Machine-learning estimates, not calculations

The Nb_Hf-Zr_Hf associate in monoclinic HfO2 was studied in ML-hybrid DFT (HSE06) (remark: shallow levels aren't counted), where its (0/−1) level relative to the valence band maximum equals 4.5 eV.